# Estimates from a network trained on simulations for possibly hypothetical materials (not calculations)

## Pd8Ra3BaSe4S12 (P-1, no. 2), neutral vacant S site, in the sulfur-rich limit
ML-r²SCAN+rVV10 results
formation enthalpy: 1.3 eV

## B10O9N4 (P-6, no. 174), neutral vacant B site, in the boron-rich limit
ML-r2SCAN results
formation enthalpy: 8.9 eV

## V4SnSe8 (F-43m, no. 216), neutral vacant Sn site, in the tin-rich limit
ML-r²SCAN+rVV10 results
formation enthalpy: 1.7 eV

## Sn3Ni2Sc3 (Cmcm, no. 63), neutral vacant Sn site, in the tin-rich limit
ML-r2SCAN results
formation enthalpy: 2.3 eV

## cesium tetrabromothallate (P2_1/c, no. 14), neutral vacant Tl site, in the thallium-rich limit
ML-r²SCAN+rVV10 results
formation enthalpy: 3.4 eV

## Sc3ZrSn (P21/m), neutral Sc vacancy, Sc-rich
ML-r2SCAN results
formation enthalpy: 1.5 eV

## Co2Ti2GeTe (I-42d, no. 122), neutral vacant Te site, in the tellurium-rich limit
ML-r²SCAN+rVV10 results
formation enthalpy: 5.3 eV

## Hf3SiN4 (R-3m, no. 166), neutral vacant N site, in the nitrogen-rich limit
ML-r2SCAN results
formation enthalpy: 2.4 eV

## BiNiLu (F-43m, no. 216), neutral vacant Lu site, in the lutetium-rich limit
ML-r2SCAN results
formation enthalpy: 3.1 eV

## PtBiSbO6 (P-31c, no. 163), neutral vacant O site, in the oxygen-rich limit
ML-r2SCAN results
formation enthalpy: 2.8 eV

## copper gallium ditelluride (I-42d, no. 122), neutral vacant Cu site, in the copper-rich limit
ML-r2SCAN results
formation enthalpy: 0.1 eV

## TiRu7O16 (Immm), neutral Ti vacancy, Ti-rich
ML-r2SCAN results
formation enthalpy: 9.3 eV

## CuY2Ge (P2_1/m, no. 11), neutral vacant Cu site, in the copper-rich limit
ML-r2SCAN results
formation enthalpy: 0.8 eV

## cobaltous phosphate (P2_1/c, no. 14), neutral vacant P site, in the phosphorus-rich limit
ML-r²SCAN+U results
formation enthalpy: 11.4 eV

## Ta12K3O31 (P-1, no. 2), neutral vacant O site, in the oxygen-rich limit
ML-r2SCAN results
formation enthalpy: 3.4 eV

## NiZn2MgC8N8 (Fdd2, no. 43), neutral vacant Ni site, in the nickel-rich limit
ML-r2SCAN results
formation enthalpy: 3.7 eV

## CsTi2AlS2O10 (P-1), neutral O vacancy, O-rich
ML-r2SCAN results
formation enthalpy: 3.7 eV

## Lu2CaS4 (Pnma, no. 62), neutral vacant S site, in the sulfur-rich limit
ML-r2SCAN results
formation enthalpy: 4.7 eV

## RuTiSb (F-43m, no. 216), neutral vacant Ru site, in the ruthenium-rich limit
ML-r2SCAN results
formation enthalpy: 0.7 eV

## WCdTeO6 (P2_12_12, no. 18), neutral vacant W site, in the tungsten-rich limit
ML-r²SCAN+U+rVV10 results
formation enthalpy: 11.9 eV

## Zn3CdTe4 (I-42m, no. 121), neutral vacant Zn site, in the zinc-rich limit
ML-r2SCAN results
formation enthalpy: 2.6 eV

## BiPb3As4Se14 (Pmma, no. 51), neutral vacant Se site, in the selenium-rich limit
ML-r2SCAN results
formation enthalpy: 0.1 eV

## CuKTe (P6_3/mmc, no. 194), neutral vacant Cu site, in the copper-rich limit
ML-r2SCAN results
formation enthalpy: -0.3 eV

## Fe2OSe2 (Imm2), neutral Se vacancy, Se-rich
ML-r2SCAN results
formation enthalpy: 2.2 eV

## distrontium magnesium disilicate (P-42_1m, no. 113), neutral vacant Si site, in the silicon-rich limit
ML-r2SCAN results
formation enthalpy: 12.8 eV

## SnVSbO6 (P-31c), neutral O vacancy, O-rich
ML-r²SCAN+U results
formation enthalpy: 4.0 eV

## Sm3Si6N11 (P4bm, no. 100), neutral vacant N site, in the nitrogen-rich limit
ML-r2SCAN results
formation enthalpy: 4.6 eV

## Pd3Mo9NiNa3Se10 (P6_3/m, no. 176), neutral vacant Mo site, in the molybdenum-rich limit
ML-r²SCAN+rVV10 results
formation enthalpy: 2.2 eV

## ZnMg (Fd-3m, no. 227), neutral vacant Zn site, in the zinc-rich limit
ML-r2SCAN results
formation enthalpy: 0.6 eV

## Bi4Si2O7Se3 (I4_1/amd, no. 141), neutral vacant Bi site, in the bismuth-rich limit
ML-r2SCAN results
formation enthalpy: 3.0 eV

## SbCuSe2 (C2/m, no. 12), neutral vacant Sb site, in the antimony-rich limit
ML-r2SCAN results
formation enthalpy: 0.7 eV

## strontium monoselenide (Pm-3m, no. 221), neutral vacant Se site, in the selenium-rich limit
ML-r2SCAN results
formation enthalpy: 4.2 eV